| Formula | Symmetry | Method | Remark | Minimum lattice thermal conductivity [W/m·K] |
|---|---|---|---|---|
| AuIrRh₆ | P4/mmm | ML-r2SCAN | probably metallic, and in good metals electrons carry most of the heat | 1.1 |
| BaTcO3 | P21/m | ML-r2SCAN | - | 1.0 |
| CaCoCu₂Zn₂ | P3̄m1 | ML-r2SCAN | probably metallic, and in good metals electrons carry most of the heat | 0.83 |
| CdGaNi₁₄ | P6̄m2 | ML-r2SCAN | probably metallic, and in good metals electrons carry most of the heat | 1.3 |
| Pt₃Si | C2/m | ML-r2SCAN | probably metallic, and in good metals electrons carry most of the heat | 0.74 |
| H₂₄Mn₂O₁₂Si₁₈Zn | C2/c | ML-r2SCAN+rVV10 | - | 1.0 |
| RbLiBiF6 | P-31c | ML-r2SCAN | - | 0.52 |
| BFe₂GeMn₄ | P4̄m2 | ML-r2SCAN | probably metallic, and in good metals electrons carry most of the heat | 1.3 |